Output of a DFT surrogate for real and hypothetical materials (not simulated directly):

We ran ML-r²SCAN on TiMn₂C₂ (R3̄m, no. 166) and found that its log-log slope of magnetic moment versus volume is 1.21.
We ran ML-r²SCAN on Mn₂ZnN (R3̄m, no. 166) and found that its second-order elastic constant C44 is 74.5 GPa.
When a neutral O vacancy in Ti4HfO10 (P-421m) is calculated with ML-r²SCAN, the vacancy-induced change in total magnetic moment is 0.025 μB.
When HfTi₂C₃ (P3̄m1, no. 164) is calculated with ML-r²SCAN, the isochoric specific heat capacity (298 K) is 0.343 J/g·K.
When SrSi2O5 (R-3m) is calculated with ML-r²SCAN, the birefringence is 0.023.
We ran ML-r2SCAN+U and HSE06 on MgCrTi(PSe₄)₃ (R3c, no. 161) and found that its k²_max (thickness-shear mode) is 0.2 %.
We ran ML-r²SCAN on CaCr₂Ni₂Bi (P3̄m1, no. 164) and found that its predicted fundamental gap including spin–orbit effects is 0.00 eV.
We ran ML-r²SCAN on TlScPa₂O₈ (101̄2) (P3̄m1, no. 164) (from the bulk band edges) and found that its E_vac − E_CBM is 4.49 eV.
We ran ML-r2SCAN+rVV10 on TiCu₃ (Fm3̄m, no. 225) and found that its theoretical density is 7.80 g/cm^3.
We ran ML-r2SCAN+rVV10 on R-3m NaScO2(0001) on Pna21 BeSiN2(100), fit 3 and found that its potential step due to the interface dipole is -3.52 eV.
We ran ML-r2SCAN+rVV10 on Ni(001) on TiB(101) (FeB structure) and found that its interfacial separation is 1.36 Å.
We ran ML-r²SCAN on Hf₂Ag₉Ga (P4/mmm, no. 123) and found that its mean sound velocity v_m is 1.93 km/s.
When Zn₃In (P4/mmm, no. 123) is calculated with ML-r²SCAN, the cohesive energy with SOC is 1.68 eV atom⁻¹.
We ran ML-r²SCAN on Y₂Ga₂Zn (P4/mbm, no. 127) and found that its T_D is 343 K.
When Rb₂BeSe₂ (Ibam, no. 72) is calculated with ML-r2SCAN+rVV10 shifted to the HSE06 gap, the predicted absorption threshold measured from the band-gap energy is 0.269 eV.
We ran ML-r2SCAN + spin-orbit coupling on Rb₂SiTe₂Se (C2/m, no. 12) and found that its CB spin splitting is 0.0 meV.
We ran ML-r2SCAN+rVV10 on glassy La₀.₅₁Hf₀.₃Zr₀.₁₉O₁.₇₄₅ (remark: a learned potential made the glass) and found that its average bond length d_avg is 2.315 Å.
When CsTbSmAgHgSe₅ (P1, no. 1) is calculated with ML-r2SCAN+rVV10, the energy spacing of the two uppermost valence bands is 0.291 eV.
We ran ML-r2SCAN+U on ThZr₂O₆ (C2/m, no. 12) and found that its vibrational Helmholtz free energy at 298 K is 34 meV per atom.
When K₂CeBiTe₄ (P2/m, no. 10) is calculated with ML-r2SCAN+rVV10 shifted to the HSE06 gap, the photovoltaic efficiency limit of a 0.5 μm film from direct optical transitions is 7.7 %.
We ran ML-r²SCAN on YCoRuHf₂C (Fmm2, no. 42) and found that its V/N is 16.6 Å³ per atom.
We ran ML-r²SCAN on Pb₆InSb (P4/mmm, no. 123) and found that its longitudinal sound velocity is 2.40 km/s.
We ran ML-r²SCAN on SrPt2Au4 (I4/mmm) and found that its width of the widest forbidden frequency range between phonon bands is 3 cm⁻¹.
When AgBiThS₄ (Imma, no. 74) is calculated with ML-r2SCAN shifted to the HSE06 gap, the refractive index for 589 nm light polarised parallel to the c-axis is 3.03.
We ran ML-DD-r2SCANH with spin-orbit coupling on CuGaAl2As2S2 (P-4m2) and found that its E_g^dir − E_g (DD-r2SCANH) is 0.006 eV.
When InGe2NO7 (C2/m) is calculated with ML-r²SCAN, the Pugh's ratio B/G is 2.26.
We ran ML-r²SCAN on BaSr₂HfZr₂N₆ (P1̄, no. 2) and found that its lower limit of lattice thermal conductivity is 1.08 W m-1 K-1.
When F₂AuCdIn₂ (Pmc2₁, no. 26) is calculated with ML-r²SCAN, the elastic modulus (E) is 47.4 GPa.
We ran ML-r²SCAN on ordered Ti₅Sn₁.₅Si₁.₅ (P6̄2m, no. 189) and found that its second-order elastic constant C13 is 60 GPa.
When Cu₂CdGeSe₂S₂ (C2, no. 5) is calculated with ML-r²SCAN, the ionic part of the relative permittivity is 2.73.
When Sc₂Ga₂Ni₂Ge₂C (Cmcm, no. 63) is calculated with ML-r²SCAN (remark: probably metallic, and in good metals electrons carry most of the heat), the lower limit of lattice thermal conductivity is 1.12 W m-1 K-1.
When Y₂Mn₉Fe₃Si₃Ge₉ (P6/mmm, no. 191) is calculated with ML-r²SCAN, the spin polarization ratio at the Fermi level is -12 %.